Estimates, from a fitted model

compound | ML-estimated minimum direct gap [electron-volts]
C1 Cs2 I4 K1: 3.17
NiP0.94Sb0.06S3: 1.73
K0.15Tl2.85SbBr6: 2.71
calcium tantalum nitride (Ca2TaN3): 3.20
Ga0.93Fe1.07O3: 2.72
gallium mercury telluride (Ga2HgTe4): 1.16
N2 Pd1 Te2 (No. 164): 0.90
P63mc AlC0.08N0.92: 5.76